Properties predicted by machine learning:

(101)-oriented TlSeF surface (P21/m)
functional: ML-r2SCAN
estimated band gap at the surface: 1.42 eV

(101)-oriented NdOF surface (P4/nmm)
functional: ML-r2SCAN
remark: 4f levels left out
estimated band gap at the surface: 4.79 eV

(100)-oriented Sr9Cu2Zn4O14 surface (C2/m)
functional: ML-r2SCAN
estimated band gap at the surface: 2.13 eV

(100)-oriented SrIn2O4 surface (P21/c)
functional: ML-r2SCAN
estimated band gap at the surface: 1.70 eV

(100)-oriented BaMgZnHg2Se5 surface (P2/m)
functional: ML-r2SCAN+rVV10
estimated band gap at the surface: 1.03 eV

SbTaO4 (P21/m), (001) surface
functional: ML-r2SCAN+rVV10
estimated band gap at the surface: 3.15 eV

(010)-oriented Rb5Ta6FeMoCl23 surface (P21)
functional: ML-r2SCAN+U
estimated band gap at the surface: 1.26 eV

BaS (Pm-3m), (100) surface
functional: ML-r2SCAN
estimated band gap at the surface: 1.68 eV

Sr3BiN (Pm-3m), (110) surface
functional: ML-r2SCAN
estimated band gap at the surface: 0.32 eV

LiCaP3Se9 (P-1), (001) surface
functional: ML-r2SCAN
estimated band gap at the surface: 1.72 eV

(31-1)-oriented Mg2Mn3O8 surface (C2/m)
functional: ML-r2SCAN+U
estimated band gap at the surface: 1.37 eV

Sr3BAsS7 (Pnma), (102) surface
functional: ML-r2SCAN+rVV10
estimated band gap at the surface: 1.03 eV